- La0.5Bi0.5ScO3/Y0.5Bi0.5ScO3 on Ba0.5Sr0.5TiO3(001): an ML model of a dielectric-dependent hybrid + SOC (remark: this method failed a lab check) barrier height for electrons going from La₀.₅Bi₀.₅ScO₃ to Y₀.₅Bi₀.₅ScO₃ 0.5 eV
- PdCoO2 on InGaP2(110): ML-DFT (r2SCAN) interface energy -1.8 J/m2
- BaS₂ (C2/c, monoclinic), nitrogen-for-sulfur substitution: ML-r2SCAN+rVV10 with HSE06 band edges (remark: further charges may be stable) E(0/-) - E_VBM 1.9 eV
- InAs0.375P0.625/GaSb on AlP0.1875Sb0.8125(001): ML-HSE06 + SOC (remark: this method failed a lab check) barrier height for electrons going from InAs₀.₃₇₅P₀.₆₂₅ to GaSb 0.7 eV
- Mn2PtAl (P4/mmm): ML-DFT (r2SCAN) predicted electronic band gap 0.0 eV
- BeTi3N2 (P63/mmc): ML-DFT-PBEsol modulus of elasticity in shear 118 GPa
- glassy Hf₀.₇₁Sr₀.₂₃Si₀.₀₆O₁.₇₇: ML-r2SCAN with HSE06's shift (remark: a learned potential made the glass; this method failed a lab check) predicted Tauc gap 5.6 eV
- AuCu–Ga₂AsP(001) interface: ML-r2SCAN with HSE06 band edges (remark: this method failed a lab check) Ec − EF at the interface 1.2 eV
- Nb₂S₂IBr (Imm2, orthorhombic): ML-hybrid DFT (HSE06) predicted electronic band gap 1.0 eV
- YIrZn₃ (Cmcm, orthorhombic): ML-DFT (r2SCAN) formation energy -0.5 eV per atom
- C-terminated molybdenum monocarbide (0001) (tungsten carbide type)–aluminum(001) interface: ML-r2SCAN+rVV10 (remark: this method failed a lab check) work of separation 5.4 J/m2
- Al4C2SeS (I-4), Co on Al's site: ML-r2SCAN with HSE06 band edges (remark: further charges may be stable) E(0/-) - E_VBM 1.6 eV
- Ti₄PN₃ (P6₃/mmc, hexagonal): ML-DFT (r2SCAN) formation energy -1.7 eV per atom
- Be2Zn2Te3Se (Pm): ML-r2SCAN+rVV10 incompressibility 59 GPa
- Ga₃SnCN₃ (Pm, monoclinic): ML-r2SCANh formation energy -0.3 eV per atom
- gallium–6H-SiC(0001) interface: ML-DFT (r2SCAN) interface energy 1.5 J/m2
- Zr2WB4N (R-3m): ML-DFT (r2SCAN) incompressibility 277 GPa
- cubic yttrium hexaboride (111) contact to rhombohedral zinc metagermanate (0001): ML-r2SCAN+rVV10 with HSE06 band edges (remark: this method failed a lab check) Ec − EF at the interface 0.5 eV
- RaMgCoF₆ (C2/c, monoclinic): ML-r2SCAN+U formation energy -3.4 eV per atom
- RbK₂Ho(PO₄)₂ (P2₁, monoclinic), oxygen vacancy defect: ML-r2SCAN with HSE06 band edges (remark: further charges may be stable; 4f levels left out) E(+/0) - E_VBM 2.6 eV
- iron germanide–β-Ga₂O₃(2̄01) interface: ML-r2SCAN with HSE06 band edges (remark: this method failed a lab check) Ec − EF at the interface 0.5 eV
- InCr3(RuO4)3(SeO4)3 (P1): ML-r2SCAN+U incompressibility 49 GPa
- AgGe₄AuO₂ (Pmm2, orthorhombic): ML-DFT (r2SCAN) plasma energy ħω_p 3.1 eV
- Mg dissolved in Cu at 650 K: ML-DFT (r2SCAN) free energy of grain boundary segregation -0.5 eV